Surrogate-model predictions

[estimated HSE06] HfO2 (Pca21), substitutional Mg on the Hf site paired with one Fe atom in place of a host Hf atom at nearest-neighbour distance (remark: shallow levels aren't counted): depth of the -2/-3 level below the CBM = 4.29 eV
[estimated HSE06] alpha-Al2O3, Se_O-Zn_Al complex (remark: shallow levels aren't counted): ε(+1/0) measured down from the conduction band edge = 6.24 eV
[ML-HSE06] monoclinic ZrO2, nearest-neighbor pair of Sn at a Zr site and Nb on the Zr site (remark: shallow levels aren't counted): -1/-2 transition level relative to the CBM (downward) = 1.05 eV